{"formula": "Nb7Si6Mo5Rh", "sg": "P63/m", "xc": "ML-DFT (r2SCAN)", "elastic tensor component C44 [GPa]": 111.8}